{"formula": "Ag3CdI3", "sg": "C2/m", "xc": "ML-hybrid DFT (HSE06)", "optical birefringence": 0.135}
{"formula": "MgZn2S3", "sg": "#9", "xc": "ML-hybrid DFT (HSE06)", "optical birefringence": 0.007}
{"formula": "La2Os2O7", "sg": "#12", "xc": "ML-HSE06, on the structure from r²SCAN+U, of the electrons alone, at long wavelengths", "optical birefringence": 0.359}
{"formula": "FrAl5Te5S3", "sg": "P21", "xc": "ML-r²SCAN and r²SCAN+rVV10", "optical birefringence": 0.097}
{"formula": "LaErRu2O8", "sg": "#25", "xc": "ML-hybrid DFT (HSE06)", "optical birefringence": 0.259}
{"formula": "GeC", "sg": "R3m", "xc": "ML-DFT (r2SCAN)", "optical birefringence": 0.048}
{"formula": "La2CuSbS5", "sg": "#62", "xc": "ML-r²SCAN, of the electrons alone, at long wavelengths", "optical birefringence": 0.181}
{"formula": "Rb2CeO4", "sg": "#55", "xc": "ML-DFT (r2SCAN)", "optical birefringence": 0.341}